La2Bi4Sb5As in P4/nmm, tetragonal
functional: ML-r2SCAN+rVV10
α_s (opaque sample): 29 %

Mg8PtAg2 in C2/m, monoclinic
functional: ML-r²SCAN
α_s (opaque sample): 21 %